# Machine-learning estimates (not simulated directly)

We ran ML-DFT-HSE06 on Ni2MgC6O6N6 (R-3, #148) and found that its formation energy from the elements is -0.70 eV atom⁻¹.
We ran ML-r²SCAN+rVV10 on MgAl2SiN4 (Pmn21, #31) and found that its formation energy from the elements is -1.57 eV atom⁻¹.
We ran ML-r²SCANh on Cu2Mg11Zn15Te27 (R3m, #160) and found that its formation energy from the elements is -0.78 eV atom⁻¹.
When Pa3OBr (R3c, #161) is calculated with ML-DFT-r2SCAN, the formation energy from the elements is -1.34 eV atom⁻¹.
We ran ML-DFT-r2SCAN on RhTaW2O10 (Cm, #8) and found that its formation energy from the elements is -2.19 eV atom⁻¹.
When Sr5SiAt4 (I4/m, #87) is calculated with ML-r²SCAN+rVV10, the formation energy from the elements is -1.22 eV atom⁻¹.
When V2CrFe4Rh9WAu (R3m, #160) is calculated with ML-DFT-r2SCAN, the formation energy from the elements is -0.23 eV atom⁻¹.
We ran ML-DFT-r2SCAN on Pb26NiS27 (R3m) and found that its formation energy from the elements is -0.63 eV atom⁻¹.
When Sr3MgH8 (P63mc, #186) is calculated with ML-DFT-r2SCAN, the formation energy from the elements is -0.55 eV atom⁻¹.
When Zn8Si3Rh2Se5S6 (C2/m, #12) is calculated with ML-DFT-r2SCAN, the formation energy from the elements is -0.73 eV atom⁻¹.
When LiV(PO4)(OH) (P-1, #2) is calculated with ML-r²SCAN+U+rVV10, the formation energy from the elements is -2.35 eV atom⁻¹.
When Ac2MgAlO4 (C2/m, #12) is calculated with ML-BEEF-vdW, the formation energy from the elements is -2.80 eV atom⁻¹.
When La2V (P63/mmc) is calculated with ML-DFT-r2SCAN, the formation energy from the elements is 0.20 eV atom⁻¹.
We ran ML-r²SCAN+rVV10 on Cs8O(N3)3(SeO4)F (P1) and found that its formation energy from the elements is -0.96 eV atom⁻¹.
We ran ML-r²SCAN+rVV10 on RaTe (Fm-3m, #225) and found that its formation energy from the elements is -2.01 eV atom⁻¹.
We ran ML-DFT-r2SCAN on Sc3Ni3Zn (Cmcm) and found that its formation energy from the elements is -0.45 eV atom⁻¹.